Estimates for ideal, clean interfaces

ML-predicted r²SCAN+rVV10 run on NbGa₃ (001) on a Cu₃Al (021) substrate finished: work of separation = 2.86 J/m²
ML-predicted r²SCAN+rVV10 run on TiSe (101̄0) on a NiSi₂ (111) substrate finished: work of separation = 1.3 J/m²
ML-predicted r²SCAN+rVV10 run on CoSi₂ (110) on a PbO (100) substrate (remark: this method failed a lab check: work of separation) finished: work of separation = 0.54 J/m²
ML-predicted r²SCAN+rVV10 run on Ca₄P₂O (001) on an AgTaF₆ (001) substrate finished: work of separation = 1.31 J/m²
ML-predicted r²SCAN+rVV10 run on F-43m BAs(110) on F-43m VFeSb(110) finished: work of separation = 2.24 J/m²
ML-predicted r²SCAN+rVV10 run on Nb₅Te₄ (110) on a MoGe₂ (001) substrate finished: work of separation = 1.49 J/m²
ML-predicted r²SCAN+rVV10 run on Hf (101̄1) on a CaF₂ (110) substrate (remark: this method failed a lab check: work of separation) finished: work of separation = 0.97 J/m²
ML-predicted r²SCAN+rVV10 run on Rh(111) on YF3(111) (β-YF3 structure) (remark: this method failed a lab check: a work of adhesion's change between two substrates) finished: work of separation = 0.68 J/m²
ML-predicted r²SCAN+rVV10 run on Fm-3m AcH2(111) on Pnnm Pd2B(010) finished: work of separation = 2.19 J/m²
ML-predicted r²SCAN+rVV10 run on Fd-3m YPt2(111) on Pnma SrCaSn(100) (remark: this method failed a lab check: work of separation) finished: work of separation = 1.85 J/m²
ML-predicted r²SCAN+rVV10 run on Ba (110)/ZrO₂ (1̄11) (baddeleyite type) interface (remark: this method failed a lab check: a work of adhesion's change between two substrates) finished: work of separation = 0.97 J/m²
ML-predicted r²SCAN+rVV10 run on Au (111)/B-type pentoxide-type Ta₂O₅ (100) interface (remark: this method failed a lab check: a work of adhesion's change between two substrates) finished: work of separation = 0.59 J/m²
ML-predicted r²SCAN+rVV10 run on Pm-3m HoTl(110) on P-3m1 Ni2In3(10-10) finished: work of separation = 2.27 J/m²
ML-predicted r²SCAN+rVV10 run on BaAg₅ (0001) on a Co₂MnSn (111) substrate finished: work of separation = 2.55 J/m²
ML-predicted r²SCAN+rVV10 run on MgPd (110) on a PtSi (100) substrate finished: work of separation = 2.72 J/m²
ML-predicted r²SCAN+rVV10 run on I4/mcm Ta2Si(211) on Pm-3m PrB6(111) finished: work of separation = 2.94 J/m²
ML-predicted r²SCAN+rVV10 run on Mg (101̄1) on a ScNi₂ (100) substrate finished: work of separation = 2.53 J/m²
ML-predicted r²SCAN+rVV10 run on C2/m Ni3Sn4(100) on Pnma CoB(210) finished: work of separation = 3.09 J/m²
ML-predicted r²SCAN+rVV10 run on Mo₂N (100) on a NbIr (110) substrate finished: work of separation = 4.6 J/m²
ML-predicted r²SCAN+rVV10 run on PbSe (100) on a cubic CdSe (100) substrate finished: work of separation = 0.62 J/m²
ML-predicted r²SCAN+rVV10 run on Ca₄Bi₂O (001) on a NiF₂ (100) substrate finished: work of separation = 1.02 J/m²
ML-predicted r²SCAN+rVV10 run on TiN (001)/anti-rutile-type Ti₂N (111) interface (remark: this method has passed no lab check, and failed one on pairs that react) finished: work of separation = 2.48 J/m²
ML-predicted r²SCAN+rVV10 run on Pd (111)/fluorite-type NiSi₂ (111) interface (remark: this method has passed no lab check, and failed one on pairs that react) finished: work of separation = 4.16 J/m²
ML-predicted r²SCAN+rVV10 run on LaZn₅ (0001) on an YH₂ (111) substrate finished: work of separation = 1.73 J/m²
ML-predicted r²SCAN+rVV10 run on Co₂FeAl (111) on a CsICl₂ (112̄0) substrate (remark: this method failed a lab check: work of separation) finished: work of separation = 1.77 J/m²
ML-predicted r²SCAN+rVV10 run on TaC (100) on a Mo₃Te₄ (011̄2) substrate finished: work of separation = 0.76 J/m²
ML-predicted r²SCAN+rVV10 run on V (110)/Hf-terminated aluminium diboride-type HfB₂ (0001) interface (remark: this method has passed no lab check, and failed one on pairs that react) finished: work of separation = 4.74 J/m²
ML-predicted r²SCAN+rVV10 run on NaNO₃ (101̄1) on an AlPO₄ (101̄0) substrate finished: work of separation = 0.87 J/m²
ML-predicted r²SCAN+rVV10 run on Pm-3m TiRu(111) on I4/mmm OsAl2(001) (remark: this method failed a lab check: work of separation) finished: work of separation = 4.15 J/m²
ML-predicted r²SCAN+rVV10 run on Fe (110)/Al-terminated 211 MAX-type Ta₂AlC (0001) interface (remark: this method has passed no lab check, and failed one on pairs that react) finished: work of separation = 3.74 J/m²
ML-predicted r²SCAN+rVV10 run on CuAlSe₂ (110) on a TlCl (110) substrate finished: work of separation = 0.55 J/m²
ML-predicted r²SCAN+rVV10 run on P-421m BaSe3(001) on I222 Ag2BaSnSe4(001) finished: work of separation = 0.65 J/m²